ML-HSE06 + spin-orbit coupling gives the Cd$_{0.9375}$Mg$_{0.0625}$Se/Mg$_{0.8125}$Zn$_{0.1875}$Se interface grown on InP(001) (remark: this method failed a lab check) an electron barrier from the first layer into the second of 1.09 eV.
ML-HSE06 + spin-orbit coupling gives Ga0.375Al0.625As/In0.375Al0.125Ga0.5As on Ge(110) (remark: this method failed a lab check) an electron barrier from the first layer into the second of -0.41 eV.
ML-HSE06 + spin-orbit coupling predicts that Al0.8125Ga0.1875As/GaSb on InP(001) (remark: this method failed a lab check) has an electron barrier from the first layer into the second of 0.25 eV.
ML-HSE06 + spin-orbit coupling predicts that InAs/In0.125Al0.625Ga0.25As0.4375Sb0.5625 on InP(001) (remark: this method failed a lab check) has an electron barrier from the first layer into the second of 1.22 eV.
ML-HSE06 + spin-orbit coupling gives the Al$_{0.8125}$In$_{0.1875}$P/GaP interface grown on InP(001) (remark: this method failed a lab check) an electron barrier from the first layer into the second of -0.05 eV.
ML-HSE06 + spin-orbit coupling gives Ge/Al0.25Ga0.75As0.9375P0.0625 on GaAs(110) (remark: this method failed a lab check) an electron barrier from the first layer into the second of 0.19 eV.
ML-HSE06 + spin-orbit coupling gives the In$_{0.5625}$Al$_{0.25}$Ga$_{0.1875}$As/GaSb interface grown on In$_{0.625}$Al$_{0.375}$As(001) (remark: this method failed a lab check) an electron barrier from the first layer into the second of 0.68 eV.
ML-HSE06 + spin-orbit coupling predicts that In0.5625Ga0.4375As0.3125P0.6875/Al0.75Ga0.25Sb on InP(110) (remark: this method failed a lab check) has an electron barrier from the first layer into the second of 0.54 eV.
ML-HSE06 + spin-orbit coupling predicts that the In$_{0.5}$Ga$_{0.5}$As$_{0.75}$Sb$_{0.25}$/In$_{0.625}$Al$_{0.125}$Ga$_{0.25}$As interface grown on AlAs$_{0.25}$Sb$_{0.75}$(001) (remark: this method failed a lab check) has an electron barrier from the first layer into the second of -0.01 eV.
ML-HSE06 + spin-orbit coupling gives the Ga$_{0.5}$In$_{0.5}$As/AlSb interface grown on GaP(001) (remark: this method failed a lab check) an electron barrier from the first layer into the second of -0.04 eV.
ML-HSE06 + spin-orbit coupling gives the Ga$_{0.25}$Al$_{0.75}$N/GaSb interface grown on In$_{0.1875}$Al$_{0.8125}$N(0001) (remark: this method failed a lab check) an electron barrier from the first layer into the second of -0.70 eV.
ML-HSE06 + spin-orbit coupling gives the Ge$_{0.75}$Si$_{0.25}$/Sn$_{0.65625}$Si$_{0.34375}$ interface grown on Si$_{0.25}$Ge$_{0.75}$(001) (remark: this method failed a lab check) an electron barrier from the first layer into the second of -0.17 eV.
ML-HSE06 + spin-orbit coupling predicts that the Al$_{0.875}$Ga$_{0.125}$As$_{0.0625}$Sb$_{0.9375}$/Ga$_{0.75}$In$_{0.25}$As interface grown on InAs$_{0.6875}$P$_{0.3125}$(001) (remark: this method failed a lab check) has an electron barrier from the first layer into the second of -1.13 eV.
ML-HSE06 + spin-orbit coupling predicts that the Ga$_{0.5625}$In$_{0.4375}$Sb/In$_{0.9375}$Al$_{0.0625}$As$_{0.875}$Sb$_{0.125}$ interface grown on GaSb(001) (remark: this method failed a lab check) has an electron barrier from the first layer into the second of -0.70 eV.
ML-HSE06 + spin-orbit coupling predicts that the Cd$_{0.8125}$Zn$_{0.1875}$Se/Al$_{0.25}$Ga$_{0.75}$As$_{0.0625}$Sb$_{0.9375}$ interface grown on Zn$_{0.125}$Cd$_{0.875}$Se(001) (remark: this method failed a lab check) has an electron barrier from the first layer into the second of 0.84 eV.
ML-HSE06 + spin-orbit coupling predicts that the Al$_{0.125}$In$_{0.875}$P/Al$_{0.25}$In$_{0.75}$Sb interface grown on InAs(001) (remark: this method failed a lab check) has an electron barrier from the first layer into the second of 0.48 eV.
ML-HSE06 + spin-orbit coupling predicts that the Zn$_{0.875}$Cd$_{0.125}$O/Al$_{0.75}$In$_{0.25}$N interface grown on GaN(0001) (remark: this method failed a lab check) has an electron barrier from the first layer into the second of 0.78 eV.
ML-HSE06 + spin-orbit coupling gives GaSb/Al0.6875Ga0.3125As0.4375P0.5625 on In0.375Ga0.625P(110) (remark: this method failed a lab check) an electron barrier from the first layer into the second of 0.25 eV.
ML-HSE06 + spin-orbit coupling predicts that the AlSb$_{0.4375}$As$_{0.5625}$/InP$_{0.8125}$As$_{0.1875}$ interface grown on Al$_{0.875}$Ga$_{0.125}$As(001) (remark: this method failed a lab check) has an electron barrier from the first layer into the second of -0.35 eV.
ML-HSE06 + spin-orbit coupling predicts that the GaAs/Al$_{0.4375}$In$_{0.5625}$As interface grown on GaAs(001) (remark: this method failed a lab check) has an electron barrier from the first layer into the second of 0.02 eV.
ML-HSE06 + spin-orbit coupling predicts that the AlSb$_{0.375}$As$_{0.625}$/GaSb$_{0.5}$As$_{0.5}$ interface grown on In$_{0.75}$Al$_{0.25}$As(001) (remark: this method failed a lab check) has an electron barrier from the first layer into the second of -0.38 eV.
ML-HSE06 + spin-orbit coupling predicts that In0.25Al0.4375Ga0.3125N/In0.1875Ga0.8125N on Al0.35Ga0.65N(0001) (remark: this method failed a lab check) has an electron barrier from the first layer into the second of -0.31 eV.
ML-HSE06 + spin-orbit coupling predicts that the GaAs$_{0.625}$P$_{0.125}$Sb$_{0.25}$/Ge$_{0.9375}$Si$_{0.0625}$ interface grown on Si$_{0.25}$Ge$_{0.75}$(001) (remark: this method failed a lab check) has an electron barrier from the first layer into the second of -0.05 eV.
ML-HSE06 + spin-orbit coupling gives the In$_{0.5625}$Al$_{0.4375}$As$_{0.6875}$P$_{0.3125}$/GaAs interface grown on InP(001) (remark: this method failed a lab check) an electron barrier from the first layer into the second of -0.34 eV.
ML-HSE06 + spin-orbit coupling gives the GaAs/Ga$_{0.375}$In$_{0.625}$As interface grown on GaAs(001) (remark: this method failed a lab check) an electron barrier from the first layer into the second of -0.47 eV.
ML-HSE06 + spin-orbit coupling gives Cd0.25Mg0.75S/Ge on Ge(110) (remark: this method failed a lab check) an electron barrier from the first layer into the second of -0.18 eV.
ML-HSE06 + spin-orbit coupling predicts that the GaP/Al$_{0.375}$Ga$_{0.625}$As$_{0.0625}$P$_{0.9375}$ interface grown on AlAs$_{0.25}$P$_{0.75}$(001) (remark: this method failed a lab check) has an electron barrier from the first layer into the second of -0.12 eV.
ML-HSE06 + spin-orbit coupling predicts that Hg0.5Zn0.5S0.0625Se0.4375Te0.5/Al0.25Ga0.75As0.5Sb0.5 on InP(001) (remark: this method failed a lab check) has an electron barrier from the first layer into the second of 0.69 eV.
ML-HSE06 + spin-orbit coupling predicts that the In$_{0.375}$Ga$_{0.625}$As$_{0.375}$Sb$_{0.625}$/In$_{0.25}$Al$_{0.75}$As$_{0.25}$Sb$_{0.75}$ interface grown on InP(001) (remark: this method failed a lab check) has an electron barrier from the first layer into the second of 0.51 eV.
ML-HSE06 + spin-orbit coupling predicts that the In$_{0.3125}$Ga$_{0.6875}$As$_{0.3125}$Sb$_{0.6875}$/Ga$_{0.8125}$Al$_{0.1875}$As interface grown on In$_{0.625}$Ga$_{0.375}$As(001) (remark: this method failed a lab check) has an electron barrier from the first layer into the second of -0.09 eV.
ML-HSE06 + spin-orbit coupling gives In0.75Ga0.25As0.75Sb0.25/In0.875Ga0.125As0.875Sb0.125 on InAs(001) (remark: this method failed a lab check) an electron barrier from the first layer into the second of -0.09 eV.
ML-HSE06 + spin-orbit coupling predicts that the Al$_{0.375}$In$_{0.625}$As/In$_{0.3125}$Ga$_{0.6875}$As$_{0.75}$Sb$_{0.25}$ interface grown on GaSb(001) (remark: this method failed a lab check) has an electron barrier from the first layer into the second of -0.28 eV.